Machine-learning estimates (not first-principles results).

ML-r²SCAN predicts that AgRbHfF6 (P312) has an effective hole mass of 37 m0.
ML-r²SCAN gives Ba2CdAmO6 (Fm-3m) an effective hole mass of 2.8 m0.
ML-r²SCAN+rVV10 predicts that Mn2PuCu2Se4 (C2/m, monoclinic) has an effective hole mass of 1.0 m0.
ML-r²SCAN+U gives Li4Fe2Si3O10 (C2/c, monoclinic) an effective hole mass of 27 m0.
ML-r²SCAN gives Zn2GeSiP4 (I-4) an effective hole mass of 0.4 m0.
ML-r²SCAN predicts that Na2GeO3 (Cc) has an effective hole mass of 8 m0.
ML-r²SCAN+rVV10 predicts that Na2SrI4 (Imma, orthorhombic) has an effective hole mass of 1.9 m0.
ML-r²SCAN gives Ho4In9O21 (P1, triclinic) an effective hole mass of 8 m0.